ML estimates for known or invented materials (not calculations)

When K2GeTe3 (space group Cmc21) is calculated with ML-r2SCAN+rVV10, the bulk modulus is 16.2 GPa.
We ran ML-r2SCAN+rVV10 on a neutral vacant Te site (Vac_{Te}) in triclinic K3Y7Te6S6 (space group P1, No. 1) (Te-rich growth conditions) and found that its defect formation energy is 3.89 eV.
When a N antisite on the S site (N_{S}) in monoclinic Sr(SCN)2 (space group C2/c, No. 15) is calculated with ML-DD-RSH-CAM (remark: further charges may be stable), the transition level above valence band (0/-1) is 2.63 eV.
When hexagonal SrCuAs(10-10) with a hexagonal YGa2(0001) overlayer is calculated with ML-r2SCAN+rVV10 with HSE06 band edges (remark: this method failed a lab check), the electron barrier is 0.56 eV.